Estimates for ideal, clean interfaces

compound; functional; remark; work of separation [J/m²]
Mo2GaC(0001) (P6_3/mmc) on Sc2C(0001) (P-3m1); ML-r2SCAN+rVV10; -; 3.68
CuAl(001) (C2/m) on Ba2ZnN2(001) (I4/mmm); ML-r2SCAN+rVV10; this method failed a lab check: work of separation; 1.45